Estimates, from a fitted model

compound | ML-estimated bulk modulus [GPa]
hexagonal RhCa3B3O9 (P63cm) 120
LiYTe2O6 48
Si3Sb4O12 44
Lu3Tl11O12 (lutetium thallium oxide) 39
LiInCr4Te1.6O6.4 110
Nd2Sn1.97Ti0.03O7 (neodymium tin titanium oxide) 190
HoMnAl 75
AgNi2Te2 69
intermetallic MnAg2Zn 90
orthorhombic Te3Zn2Mn (Pnma) 40
LaNi0.9Bi0.1O3 (lanthanum nickel bismuth oxide) 160
Cr0.01Sn0.99Te (chromium tin telluride) 38
rhombohedral ErCo2O4 (erbium cobalt oxide) (R-3m) 180
Mg2.9Mn0.1B2O6 140
LiNbIn0.016Bi0.016O3 120
Ga4C3 140